ML estimates for real and hypothetical materials (not calculations)

Within ML-r2SCAN meta-GGA, Hf0.53Y0.38Al0.09O1.77 glass (remark: a learned potential made the glass) is found to have an εs of 18.4.
Within ML-r2SCAN+rVV10, La0.62P0.22Nb0.08Ti0.08O1.84 glass (remark: a learned potential made the glass) is found to have a density of 5.36 g/cm^3.
cubic CsIn4As3Se2 (F-43m, cubic) was studied in ML-HSE06 hybrid DFT, where its estimated band-gap energy equals 0.82 eV.
amorphous Si45Sc39Mg16 oxynitride with 24% N was studied in an ML model of a learned potential, where its density equals 3.15 g/cm^3.
Within ML-r2SCAN meta-GGA, the (110) facet of cubic CsRaAs (F-43m, cubic) is found to have an E_vac − E_VBM of 2.24 eV.
Within ML-r2SCAN meta-GGA, the (01-11) facet of rhombohedral Ni3Li2Ga3 (R3m, rhombohedral) is found to have a surface energy of 1.22 J m⁻².
Within ML-r2SCAN meta-GGA, cubic Sc7Si (Im-3m, cubic) is found to have a K0 of 62 GPa.
Within ML-HSE06 with spin–orbit coupling, AlAs0.0625Sb0.9375/Al0.0625Ga0.9375Sb on Al0.5Ga0.5Sb(001) (remark: this method failed a lab check) is found to have a conduction band offset (Al0.0625Ga0.9375Sb relative to AlAs0.0625Sb0.9375) of -0.46 eV.